Surrogate-model predictions

We ran ML-predicted r2SCAN+rVV10 on the cubic YbPd (110)/cubic FeNi$_{3}$ (111) interface and found that its W$_{sep}$ is 2.8 J m-2.
When Pnma PdGe(101) on P63/mmc ZrNi3(0001) is calculated with ML-predicted r2SCAN+rVV10, the W$_{sep}$ is 3.4 J m-2.
We ran ML-predicted r2SCAN+rVV10 on YSi (111) covered by Sr (111) (remark: this method has passed no lab check, and failed one on pairs that react) and found that its W$_{sep}$ is 1.2 J m-2.
When the cubic ScPtSb (110)/tetragonal Si$_{3}$Ge (112) [diamond structure (110)] interface is calculated with ML-predicted r2SCAN+rVV10, the W$_{sep}$ is 2 J m-2.
When P63mc AlN(11-20) on I4/mmm Sr4P2O(101) is calculated with ML-predicted r2SCAN+rVV10, the W$_{sep}$ is 1.6 J m-2.
We ran ML-predicted r2SCAN+rVV10 on the monoclinic CuAl (11-2)/tetragonal Cu$_{2}$HgGeS$_{4}$ (103) interface (remark: this method failed a lab check: work of separation) and found that its W$_{sep}$ is 1.4 J m-2.
When the cubic Rb$_{2}$O (111)/tetragonal InGaAs$_{2}$ (100) [zincblende (110)] interface is calculated with ML-predicted r2SCAN+rVV10, the W$_{sep}$ is 0.4 J m-2.
We ran ML-predicted r2SCAN+rVV10 on the hexagonal Os (10-11)/cubic LiTl (110) interface and found that its W$_{sep}$ is 3 J m-2.
We ran ML-predicted r2SCAN+rVV10 on the tetragonal Ta$_{5}$Si$_{3}$ (101)/tetragonal MoO$_{2}$ (100) interface and found that its W$_{sep}$ is 3.2 J m-2.
We ran ML-predicted r2SCAN+rVV10 on the hexagonal Er (0001)/cubic SiC$_{2}$N$_{4}$ (111) interface (remark: this method failed a lab check: work of separation) and found that its W$_{sep}$ is 2.3 J m-2.
When the hexagonal Ti (0001)/orthorhombic Sn$_{2}$S$_{3}$ (101) interface is calculated with ML-predicted r2SCAN+rVV10 (remark: this method failed a lab check: work of separation), the W$_{sep}$ is 2.5 J m-2.
When the tetragonal Hf$_{2}$Si (001)/rhombohedral CuAlO$_{2}$ (11-20) interface is calculated with ML-predicted r2SCAN+rVV10 (remark: this method failed a lab check: work of separation), the W$_{sep}$ is 2.3 J m-2.
We ran ML-predicted r2SCAN+rVV10 on Fm-3m Co2MnSi(110) on I41/amd Sn(101) and found that its W$_{sep}$ is 2.4 J m-2.
We ran ML-predicted r2SCAN+rVV10 on P63mc BeO(10-10) on P212121 BeO2H2(001) and found that its W$_{sep}$ is 1.2 J m-2.
When the cubic Nb$_{3}$Te (110)/orthorhombic Ca$_{3}$GeO (121) interface is calculated with ML-predicted r2SCAN+rVV10 (remark: this method failed a lab check: work of separation), the W$_{sep}$ is 1.8 J m-2.
We ran ML-predicted r2SCAN+rVV10 on NaF (110) covered by Bi (0001) (remark: this method failed a lab check: a work of adhesion's change between two substrates) and found that its W$_{sep}$ is 0.2 J m-2.
When the tetragonal TiSb$_{2}$ (101)/monoclinic Y$_{2}$SiO$_{5}$ (20-1) interface is calculated with ML-predicted r2SCAN+rVV10 (remark: this method failed a lab check: work of separation), the W$_{sep}$ is 1.1 J m-2.
When the tetragonal VNi$_{3}$ (001)/rhombohedral BaTiF$_{6}$ (11-20) interface is calculated with ML-predicted r2SCAN+rVV10 (remark: this method failed a lab check: work of separation), the W$_{sep}$ is 1 J m-2.
When the cubic PrHg (110)/trigonal Te (10-10) interface is calculated with ML-predicted r2SCAN+rVV10 (remark: this method failed a lab check: work of separation), the W$_{sep}$ is 1.7 J m-2.
When the hexagonal TaB$_{2}$ (10-11)/orthorhombic MoP$_{2}$ (111) interface is calculated with ML-predicted r2SCAN+rVV10, the W$_{sep}$ is 2.2 J m-2.
When the hexagonal ThNi$_{2}$ (0001)/rhombohedral PtCoO$_{2}$ (0001) interface is calculated with ML-predicted r2SCAN+rVV10, the W$_{sep}$ is 5.4 J m-2.
When the tetragonal WSi$_{2}$ (001)/hexagonal TlInS$_{2}$ (0001) interface is calculated with ML-predicted r2SCAN+rVV10 (remark: this method failed a lab check: work of separation), the W$_{sep}$ is 0.5 J m-2.
When the trigonal Zr$_{5}$Te$_{6}$ (11-20)/hexagonal TiSe (10-10) interface is calculated with ML-predicted r2SCAN+rVV10, the W$_{sep}$ is 1.2 J m-2.
When the tetragonal Cu$_{2}$WS$_{4}$ (001)/cubic LiF (100) interface is calculated with ML-predicted r2SCAN+rVV10, the W$_{sep}$ is 0.2 J m-2.
When the hexagonal Zr$_{5}$Si$_{3}$ (10-10)/tetragonal ZrSiSe (001) interface is calculated with ML-predicted r2SCAN+rVV10, the W$_{sep}$ is 2.1 J m-2.
We ran ML-predicted r2SCAN+rVV10 on the orthorhombic YSi (111)/monoclinic Y$_{2}$GeO$_{5}$ (20-1) interface (remark: this method failed a lab check: work of separation) and found that its W$_{sep}$ is 1.4 J m-2.
When the SnSe (100) [Pnma]/hexagonal BeO (0001)B interface is calculated with ML-predicted r2SCAN+rVV10, the W$_{sep}$ is 0.7 J m-2.
When the cubic YPt$_{3}$ (110)/monoclinic Ba$_{2}$ZnO$_{3}$ (010) interface is calculated with ML-predicted r2SCAN+rVV10 (remark: this method failed a lab check: work of separation), the W$_{sep}$ is 1.1 J m-2.
We ran ML-predicted r2SCAN+rVV10 on the orthorhombic Pd$_{7}$Se$_{4}$ (010)/monoclinic ScNbO$_{4}$ (010) interface (remark: this method failed a lab check: work of separation) and found that its W$_{sep}$ is 0.8 J m-2.
We ran ML-predicted r2SCAN+rVV10 on the rhombohedral Sr$_{2}$NBr (0001)/cubic ZnSe (111)A interface and found that its W$_{sep}$ is 0.9 J m-2.
We ran ML-predicted r2SCAN+rVV10 on Ni$_{2}$Si (210) covered by K (110) (remark: this method has passed no lab check, and failed one on pairs that react) and found that its W$_{sep}$ is 1.2 J m-2.
When the trigonal Mg$_{3}$Sb$_{2}$ (10-11)/tetragonal Ag$_{4}$SiO$_{4}$ (111) interface is calculated with ML-predicted r2SCAN+rVV10, the W$_{sep}$ is 1.5 J m-2.